# Learned estimates of DFT results for materials that may not exist (not first-principles results)

| formula | space group | system | method | result |
|---|---|---|---|---|
| monoclinic Rb2HgMg2Te3S | No. 5 | temperature: 300 | ML-r²SCAN | isotopically pure average lattice thermal conductivity at 300 K (r2SCAN, BTE) 0.42 W m⁻¹ K⁻¹ |
| C24H24BN | I-42m | - | ML-r²SCAN+rVV10 | isotopically pure average lattice thermal conductivity at 300 K (r2SCAN, BTE) 1.57 W m⁻¹ K⁻¹ |
| tetragonal KAcSb4 | No. 125 | temperature: 300 K | ML-r²SCAN+rVV10 | isotopically pure lattice thermal conductivity 1.29 W m⁻¹ K⁻¹ |
| monoclinic Sn2Ga2TeO3 | No. 5 | - | ML-r²SCAN+rVV10 | isotopically pure average lattice thermal conductivity at 300 K (r2SCAN, BTE) 2.23 W m⁻¹ K⁻¹ |
| rhombohedral LiAsO3 | No. 148 | temperature: 300 K | ML-r²SCAN+U | isotopically pure lattice thermal conductivity 20.6 W m⁻¹ K⁻¹ |
| monoclinic Sc6Bi2Te3Pd9S18 | No. 5 | - | ML-r²SCAN | isotopically pure average lattice thermal conductivity at 300 K (r2SCAN, BTE) 1.73 W m⁻¹ K⁻¹ |
| monoclinic Mg2ZnCd3Te6 | No. 6 | temperature: 300 | ML-r²SCAN | isotopically pure average lattice thermal conductivity at 300 K (r2SCAN, BTE) 3.9 W m⁻¹ K⁻¹ |
| monoclinic MgCd3In8Se16 | No. 3 | temperature: 300 K | ML-r²SCAN+rVV10 | isotopically pure lattice thermal conductivity 2.57 W m⁻¹ K⁻¹ |
| tetragonal Li2CdSiTe4 | No. 129 | - | ML-r²SCAN | isotopically pure average lattice thermal conductivity at 300 K (r2SCAN, BTE) 2.32 W m⁻¹ K⁻¹ |
| BiCuNiS3 | P212121 | - | ML-r²SCAN | isotopically pure average lattice thermal conductivity at 300 K (r2SCAN, BTE) 2.26 W m⁻¹ K⁻¹ |
| monoclinic Ni2NbO3(PO4) | No. 8 | temperature: 300 K | ML-r²SCAN+U | isotopically pure lattice thermal conductivity 3.13 W m⁻¹ K⁻¹ |
| EuPaO4 | C2/c | - | ML-r²SCAN | isotopically pure average lattice thermal conductivity at 300 K (r2SCAN, BTE) 6.3 W m⁻¹ K⁻¹ |
| rhombohedral MnHo2TiO6 | No. 146 | temperature: 300 K | ML-r²SCAN+U | isotopically pure lattice thermal conductivity 5.6 W m⁻¹ K⁻¹ |
| triclinic Na2Mo3Te4 | No. 2 | temperature: 300 | ML-r²SCAN | isotopically pure average lattice thermal conductivity at 300 K (r2SCAN, BTE) 1.15 W m⁻¹ K⁻¹ |
| tetragonal SrCa7S4O4 | No. 122 | - | ML-r²SCAN | isotopically pure average lattice thermal conductivity at 300 K (r2SCAN, BTE) 4.4 W m⁻¹ K⁻¹ |
| orthorhombic GaO2 | No. 38 | temperature: 300 K | ML-r²SCAN | isotopically pure lattice thermal conductivity 12.9 W m⁻¹ K⁻¹ |
| orthorhombic Cu2V2S7 | No. 43 | temperature: 300 K | ML-r²SCAN | isotopically pure lattice thermal conductivity 1.25 W m⁻¹ K⁻¹ |
| orthorhombic Mg2Ge3O8 | No. 31 | temperature: 300 | ML-r²SCAN | isotopically pure average lattice thermal conductivity at 300 K (r2SCAN, BTE) 14.3 W m⁻¹ K⁻¹ |
| tetragonal C10H6CdN12 | No. 141 | temperature: 300 | ML-r²SCAN+rVV10 | isotopically pure average lattice thermal conductivity at 300 K (r2SCAN, BTE) 1.20 W m⁻¹ K⁻¹ |
| tetragonal B2AsP | No. 115 | temperature: 300 | ML-r²SCAN | isotopically pure average lattice thermal conductivity at 300 K (r2SCAN, BTE) 323 W m⁻¹ K⁻¹ |
| tetragonal AgGa5Se4S4 | No. 111 | temperature: 300 K | ML-r²SCAN | isotopically pure lattice thermal conductivity 3.02 W m⁻¹ K⁻¹ |
| monoclinic RbAlP | No. 12 | - | ML-r²SCAN+rVV10 | isotopically pure average lattice thermal conductivity at 300 K (r2SCAN, BTE) 4.2 W m⁻¹ K⁻¹ |
| orthorhombic Cs6SrTh2Pb3Se12 | No. 40 | temperature: 300 K | ML-r²SCAN+rVV10 | isotopically pure lattice thermal conductivity 0.43 W m⁻¹ K⁻¹ |
| hexagonal Y3AgSiS7 | No. 173 | temperature: 300 K | ML-r²SCAN | isotopically pure lattice thermal conductivity 1.80 W m⁻¹ K⁻¹ |